Estimates for ideal, clean interfaces

Q: What does ML-r2SCAN+rVV10 give for MgAg (100) on top of BeS (110) (remark: this method failed a lab check: work of separation)?
A: The W_sep is 0.64 J/m².

Task: estimate the ML-r2SCAN+rVV10 result for hexagonal CdS (0001)A on top of RbLuSe2 (0001).
Answer: W_sep 0.34 J/m²

Task: estimate the ML-r2SCAN+rVV10 result for Fm-3m SrF2(111) on Cmc21 HfGeTe4(010).
Answer: W_sep 0.17 J/m²

Q: What does ML-r2SCAN+rVV10 give for Y2C3 (100) on top of InGaP2 (112) [zincblende (110)] (remark: this method failed a lab check: work of separation)?
A: The W_sep is 1.5 J/m².

Q: What does ML-r2SCAN+rVV10 give for Mo3Al2C (110) on top of Al2TiO5 (010) (remark: this method failed a lab check: work of separation)?
A: The W_sep is 1.69 J/m².

Task: estimate the ML-r2SCAN+rVV10 result for P-3m1 MgO2H2(0001) on P-3m1 CaZn2P2(0001).
Answer: W_sep 0.38 J/m²

Task: estimate the ML-r2SCAN+rVV10 result for ScPt3 (100) on top of Fe3Al (100).
Answer: W_sep 5.17 J/m²

Q: What does ML-r2SCAN+rVV10 give for Zr2InN (0001) on top of Ca3GeO (011) (remark: this method failed a lab check: work of separation)?
A: The W_sep is 2.74 J/m².